Values estimated by a neural network for possibly hypothetical materials.

ML-r2SCAN+rVV10 with HSE06 band edges run on tetragonal Sr4P2O(001) grown on orthorhombic GeSe(001) finished: valence-band edge of Sr4P2O above that of GeSe = -0.17 eV
ML-r2SCAN run on Ag, dilute-limit Mg incorporation finished: solution energy relative to the elemental solute = -0.55 eV
ML-r2SCAN run on AuLu/a-HfO2 interface, with 2 O/nm² at the interface (remark: a learned potential made the glass) finished: unrelaxed W_sep = 3.78 J/m²
ML-HSE06 on a learned potential's paths run on Al2BaO4 (Pnma), O vacancy diffusion, ion charge: -2, path: the easiest finished: diffusion barrier = 0.55 eV
ML-r2SCAN+rVV10 with HSE06 band edges run on cubic YNiSb(100) grown on cubic Ca4Al6O13(100) finished: valence-band edge of YNiSb above that of Ca4Al6O13 = 4.64 eV
ML-r2SCAN+D3 run on amorphous As27S8Si8Te50Se7 (remark: a learned potential made the glass) finished: estimated band gap excluding tail states = 1.20 eV
ML-r2SCAN run on Sr3AcB3S9 (R-3) finished: shear modulus G = 15.2 GPa
ML-r2SCAN+rVV10 with HSE06 band edges run on cubic Cu(100) deposited on orthorhombic SrGa2Te4(010) (remark: this method failed a lab check) finished: n-type Schottky barrier = -0.15 eV
ML-r2SCAN run on Zr4TiC5 (I4/mmm), neutral C-site vacancy, C-rich finished: energy of formation = 0.50 eV
ML-r2SCAN+rVV10 run on Be2TeSe (Cmmm) finished: E_form = -0.59 eV per atom
ML-r2SCAN run on AlAuZn2 (P4/mmm) finished: estimated energy gap = 0.00 eV
ML-r2SCAN run on glassy Si0.6Ti0.36La0.04O1.697N0.189 (remark: a learned potential made the glass) finished: estimated gap with tail states = 2.49 eV
ML-r2SCAN+U run on brown phase CuNd2BaO5 (remark: without LO-TO splitting) finished: highest optical phonon frequency at Γ = 645 cm-1
ML-r2SCAN+rVV10 run on Be3CaO4 (Pmn21) finished: E_form = -3.00 eV per atom
ML-r2SCAN run on In5Rh4Ir (P4/mmm) finished: shear modulus G = 66 GPa
an ML model of a dielectric-dependent hybrid+SOC run on La0.5Y0.5Sc0.25In0.75O3/BaxCa1−xZrO3 (x = 0.5) interface (substrate: BaZrO3(001)) (remark: this method failed a lab check) finished: valence-band edge of La0.5Y0.5Sc0.25In0.75O3 above that of Ba0.5Ca0.5ZrO3 = 0.47 eV
ML-r2SCAN+rVV10 run on monolayer ZrNCl/Pb(110) finished: unrelaxed work of adhesion = 0.31 J/m²
ML-r2SCAN with HSE06's shift run on glassy Ge29S32Te39 (remark: a learned potential made the glass; this method failed a lab check) finished: estimated Tauc bandgap Eg = 0.87 eV
ML-r2SCAN run on IrNi/a-Al2O3 interface, with 2 O/nm² at the interface (remark: a learned potential made the glass) finished: unrelaxed W_sep = 1.72 J/m²
ML-r2SCAN+U run on CrPdLiO4 (P2/m) finished: estimated energy gap = 1.25 eV
ML-r2SCANh run on GaNa2KO3 (Pnma) (remark: without LO-TO splitting) finished: highest optical phonon frequency at Γ = 731 cm-1
ML-r2SCAN run on HoPd2B2C (I4/mmm) finished: E_form = -0.58 eV per atom
ML-r2SCAN+rVV10 run on Cu2RbCsS2 (Cccm) finished: estimated energy gap = 1.97 eV
ML-r2SCAN run on amorphous Ni47Sn53 (remark: a learned potential made the glass) finished: energy of formation ΔEf = 0.01 eV per atom
ML-r2SCAN, from the Fermi surface run on Th2NiMoN4 (Cm) finished: ⟨ωp⟩ = 1.07 eV
ML-r2SCAN run on TeB2O6 (I213) finished: conduction-band effective mass = 0.84 m_0
ML-r2SCAN run on amorphous Zn59Si23W14Ge4 oxide (remark: a learned potential made the glass) finished: low-frequency dielectric constant = 10.0
ML-r2SCAN+rVV10 run on CdI2-type CoBr2(0001) surface finished: ionization energy = 6.57 eV
ML-r2SCAN+rVV10 with HSE06 band edges run on tetragonal ZnGeAs2(110) grown on tetragonal InGaP2(100) [zincblende (110)] finished: valence-band edge of ZnGeAs2 above that of InGaP2 = 0.45 eV
ML-r2SCAN run on Sr2OCl2 (Ibam) finished: average LTC at 300 K excluding isotope scattering, from r2SCAN Boltzmann transport calculations = 1.54 W m⁻¹ K⁻¹
ML-r2SCAN run on HfInSbO5 (Pnma) finished: E_form = -2.32 eV per atom
ML-r2SCAN+rVV10 run on Si2Te5 (Cmc21), temperature: 300 finished: average LTC at 300 K excluding isotope scattering, from r2SCAN Boltzmann transport calculations = 1.45 W m⁻¹ K⁻¹